{"formula": "orthorhombic Ca3GeO(001)/cubic MgSe2(100) interface", "xc": "ML-r2SCAN+rVV10", "remark": "this method failed a lab check", "work of interfacial separation [J/m2]": 1.75}
{"formula": "Er7FeI12", "sg": "R-3", "case": "(10-11) surface", "xc": "ML-r2SCAN", "remark": "4f levels left out", "ionization potential [eV]": 3.94}
{"formula": "Ni2VGa", "sg": "P4/mmm", "xc": "ML-PBEsol", "intrinsic resistivity at 300 K [μΩ cm]": 33.1}
{"formula": "parawollastonite-type cadmium metasilicate", "xc": "ML-DD-r2SCANH with spin-orbit coupling", "predicted E_gap [eV]": 6.04}